## MnCoSn (No. 62), neutral V_Mn defect, Mn-rich growth conditions
ML-r²SCAN results
defect formation enthalpy ΔH_f: 0.98 eV

## Ba(IO3)2 (Fdd2), (110) surface, from the bulk band edges
ML-r²SCAN results
VBM depth below vacuum: 6.88 eV

## Cs2ScTiO3N (C2)
ML-r2SCAN+rVV10 results
formation energy: -2.50 eV/atom

## In0.375Ga0.625As/Hg0.4375Mg0.5625Se interface grown on InP(001)
ML-HSE06+SOC results
remark: this method failed a lab check
conduction band discontinuity ΔE_c (positive if higher in Hg0.4375Mg0.5625Se): 0.04 eV

## Si3C2 (No. 52)
ML-HSE06 results
formation energy: -0.02 eV/atom

## cubic ZrMo2(111) on orthorhombic MgTi2O5(001)
ML-r2SCAN+rVV10 results
remark: this method failed a lab check
work of interfacial separation: 2.80 J m-2

## P-3m1 TiS2(0001) on I222 Ag2BaSnS4(100)
ML-r2SCAN+rVV10 results
remark: this method failed a lab check
work of interfacial separation: 0.27 J m-2

## amorphous Al56Hf35Nb9 oxide
ML-r2SCAN with HSE06's shift results
remark: a learned potential made the glass; this method failed a lab check
estimated Tauc band gap: 4.50 eV

## La2GaN3 (No. 15), Sc_Ga defect
ML-r2SCAN with HSE06 band edges results
remark: further charges may be stable
E(1+/0) - E_VBM: 0.14 eV

## amorphous Bi–Sr–Zr–B–O (23.5 at.% Bi, 10.3 at.% Sr, 4.1 at.% Zr, 3.3 at.% B and 58.8 at.% O)
ML-r²SCAN results
remark: a learned potential made the glass
static relative permittivity: 18.8

## Be(0001)/MoN(10−11) (δ-MoN structure)
ML-r2SCAN+rVV10 results
remark: this method failed a lab check
work of separation (WoS): 3.23 J m-2

## 1L h-BN/PtTe2 interface
ML-r2SCAN+rVV10 results
work per unit area to rigidly separate the interface: 0.25 J m-2

## YRh2Cu3 (P6/mmm)
ML-r²SCAN results
estimated band gap E_g: 0.00 eV

## Sr5Nb2SiN8 (No. 57)
ML-r²SCAN results
hole effective mass m_h*: 3.6 mₑ

## WNi7 (No. 187)
ML-r²SCAN results
remark: without LO-TO splitting
highest-frequency Γ mode without LO–TO splitting: 299 1/cm

## Sr3Fe2O6 (Cc), Sr migration by the vacancy mechanism, charge: 2, path: the easiest
ML-r2SCAN+U on a learned potential's paths results
migration energy: 1.28 eV